Output of a DFT surrogate for possibly hypothetical materials (not simulated directly):

compound	symmetry	case	method	result
cubic Sc₂PdAg	Fm-3m, no. 225	-	ML-r2SCAN meta-GGA	elastic constant (C11) 141 GPa
F-43m BP (110)/Pnma Sb₂S₃ (100)	-	-	ML-r²SCAN+rVV10 with HSE06 band edges	conduction offset (film less substrate) 0.63 eV
tetragonal Ag₄MnSe₄	I-42m, no. 121	-	ML-r²SCAN+rVV10	zero point energy 20.8 meV/atom
hexagonal Ca₂Mg₂CuN₃	P6₃/mmc, no. 194	-	ML-r²SCAN+rVV10	volume 14.2 Å³ per atom
monoclinic BaAgYSe₃	P2₁/m, no. 11	-	ML-r²SCAN + spin-orbit coupling	conduction spin splitting 0.0 meV
cubic Ir₂AgGa	Fm-3m, no. 225	-	ML-r2SCAN meta-GGA	density 15.9 g/cm³
triclinic Cs₃TaNb₂W₃N₁₂	P-1, no. 2	-	ML-r²SCAN+rVV10	vibrational free energy (50 K) 65.2 meV/atom
Be2PdO4	R-3	-	ML-r2SCAN meta-GGA	hole mass (in the ab plane) 3.9 m_e
monoclinic BaCa₂Ni₄Ga₂	C2/m, no. 12	-	ML-r2SCAN meta-GGA	interband ε2 (2 eV) 13.2
Mg8Cu2IrPtO15	C2/m	-	ML-r2SCAN meta-GGA	cohesive energy with spin-orbit coupling 4.80 eV/atom
HfFe2Pd	P4/mmm	-	ML-r2SCAN meta-GGA	states at Fermi level 0.63 per eV per atom
monoclinic GaMoO₄	P2₁/c, no. 14	at a temperature of 300 K	ML-r²SCAN+U	median free path (heat carriers) 29.2 nm
monoclinic La₄Mn₄PbW₄O₂₂	C2, no. 5	-	ML-r²SCAN+U shifted to the HSE06 gap	estimated onset above band gap 0.116 eV
Fm-3m BaTe (100)/P-4m2 InGaSb₂ (001) [zincblende (100)]	-	-	ML-r²SCAN+rVV10 with HSE06 band edges	conduction offset (film less substrate) 0.52 eV
orthorhombic Rb₃InSb₂	Ibam, no. 72	-	ML-r²SCAN+rVV10 shifted to the HSE06 gap	refractive index at long wavelengths 2.70
WRh2Zn	P4/mmm	-	ML-r2SCAN meta-GGA	density 13.6 g/cm³
monoclinic C₁₂H₁₁Ti₂O₈Mn	P2₁/m, no. 11	-	ML-r²SCAN+rVV10 shifted to the HSE06 gap	Abbe number 15.6
rhombohedral Pt₂Ga₅	R-3m, no. 166	-	ML-r2SCAN meta-GGA	interband ε2 (0.5 eV) 60
Ti6Au2ON	Fm-3m	-	ML-r2SCAN meta-GGA	formation energy with spin-orbit coupling -1.27 eV/atom
triclinic Mn₂Se₅	P1, no. 1	-	ML-r²SCAN+rVV10	highest phonon frequency 279 cm-1
orthorhombic NaLa₉Ag₂Ge₃S₂₁	P2₁2₁2₁, no. 19	-	ML-r2SCAN meta-GGA	hole mass (along c) 4.0 m_e
AlAs₀.₈₇₅P₀.₁₂₅/AlP₀.₆₈₇₅Sb₀.₃₁₂₅, pseudomorphic on In₀.₁₈₇₅Ga₀.₈₁₂₅As(001)	-	-	ML-HSE06 + spin-orbit coupling	estimated second layer's gap 1.41 eV
rhombohedral KRbNb₂O₂F₈	R3m, no. 160	-	ML-HSE06 hybrid DFT	estimated least direct gap with spin-orbit coupling 5.86 eV
rhombohedral Li₃Hg₃Te₈	R-3m, no. 166	-	ML-r²SCAN+rVV10	least unscreened plasma energy over polarisations 1.39 eV
YHoSc2SeS4	P2/c	-	ML-r2SCAN meta-GGA	Debye temperature 384 K
Sr3SbN	P63/mmc	-	ML-r²SCAN+rVV10	hole mass (along c) 0.146 m_e
orthorhombic ZrCoGe	Pnma, no. 62	-	ML-r2SCAN meta-GGA	elastic constant (C13) 89 GPa
CeMnRhB2	I-4m2	-	ML-r2SCAN meta-GGA	colour CIELAB (L*) 76.6
orthorhombic La₁₂Mg₂ZnCu₂Ni	Immm, no. 71	-	ML-r2SCAN meta-GGA	states at Fermi level with spin-orbit coupling 1.04 per eV per atom
monoclinic strontium gallate (SrGa₂O₄)	P2₁/c, no. 14	-	ML-r2SCAN meta-GGA	strongest infrared line's intensity 382 km/mol
hexagonal Li₁₈La₃Zn₁₂Ag₁₄	P6₃mc, no. 186	-	ML-r2SCAN meta-GGA	daylight through a 10 nm film 39.1 %
orthorhombic sodium yttrium sulfide (NaYS₂)	Fdd2, no. 43	-	ML-r2SCAN meta-GGA	estimated least direct gap 2.87 eV